Estimates, from a fitted model

Each compound, then its ML-estimated atomic volume Ω [Å³ per atom]
R-3m Nb₃TiC₄: 10.85
H6O13Sc2SeTe2: 11.51
SnMg₀.₇Br₀.₃: 26.0
Sn2Rh14S9: 15.44
Hg₀.₉₂Cd₀.₀₈Br₂: 32.4
Eu₇Ge₆: 27.3
R-3 RuSrF₆: 13.54
PrNi2Sn: 18.64